Calculated results with some random noise added

[approximate HSE06] baddeleyite-type HfO2, C on O's site next to C on O's site (remark: a level of C_O–C_O may be missing): transition level above valence band (0/-1) = 3.81 eV
[approximate HSE06] germanium, In_Ge substitutional defect in the first coordination shell of Ga on the Ge sublattice: E(-1/-2) − E_VBM = 0.25 eV
[approximate r2SCAN] Sc2O3, H_i in charge state -1, bixbyite: migration barrier (in all three dimensions) = 1.76 eV
[approximate HSE06] α-Al2O3, C at a site normally held by Al as a nearest neighbour of the Al monovacancy: transition level for +3/+2 relative to the VBM = -0.06 eV
[approximate r2SCAN] Co (space group P63/mmc), Nb migration by the vacancy mechanism, hcp, on Co's site, paired with a vacancy of Co: migration energy (in all three dimensions) = 0.69 eV
[approximate HSE06] wurtzite AlN (space group P63mc), Mn on Al's site: transition level below conduction band (0/-1) = 3.66 eV
[approximate HSE06] α-quartz SiO2, P on Si's site next to P on Si's site (remark: the host may rearrange around P_Si–P_Si(0)): +2/0 charge-state transition energy above the VBM = 4 eV
[approximate HSE06] rutile TiO2, Al at a site normally held by Ti adjacent to the O monovacancy (remark: sensitive to the host's soft mode): complex binding energy, Al_Ti(-1) + v_O(+2) → Al_Ti–v_O(+1) = -0.27 eV